Properties predicted by machine learning for known or invented materials:

ML-DFT-r2SCAN gives the (102) surface of Ti3Mo3As4 (Amm2) a surface energy σ of 1.52 J m⁻².
ML-DFT-r2SCAN gives a (11-20)-oriented surface of Mn<sub>2</sub>As<sub>3</sub>O<sub>8</sub> (#186) a surface energy σ of 0.46 J m⁻².
ML-DFT-r2SCAN gives a (111)-oriented surface of Sr<sub>2</sub>Al<sub>2</sub>HfO<sub>7</sub> (#113) a surface energy σ of 1.22 J m⁻².
ML-r2SCAN+rVV10 predicts that a (1 1 2)-oriented surface of CsLaMnTe₃ (Cmcm, #63) has a surface energy σ of 0.40 J m⁻².
ML-DFT-r2SCAN predicts that a (031)-oriented surface of Pd<sub>5</sub>Cu<sub>2</sub>Al (#55) has a surface energy σ of 1.64 J m⁻².
ML-DFT-r2SCAN predicts that a (111)-oriented surface of La<sub>3</sub>Ni<sub>4</sub>Si<sub>4</sub> (#217) has a surface energy σ of 1.37 J m⁻².
ML-DFT-r2SCAN predicts that a (110)-oriented surface of NiCu<sub>3</sub> (#221) has a surface energy σ of 2.00 J m⁻².
ML-r2SCAN+rVV10 predicts that the (100) surface of Hf2Se (P4/nmm) has a surface energy σ of 1.53 J m⁻².
ML-DFT-r2SCAN gives a (100)-oriented surface of YZrRe<sub>2</sub>Os<sub>2</sub> (#12) a surface energy σ of 2.47 J m⁻².
ML-DFT-r2SCAN gives a (20-25)-oriented surface of NaCd<sub>2</sub>InS<sub>4</sub> (#155) a surface energy σ of 0.39 J m⁻².
ML-DFT-r2SCAN predicts that the (11-21) surface of GaSi2 (P6422) has a surface energy σ of 0.87 J m⁻².
ML-r2SCAN+rVV10 gives a (011)-oriented surface of Lu<sub>3</sub>BS (#62) a surface energy σ of 1.43 J m⁻².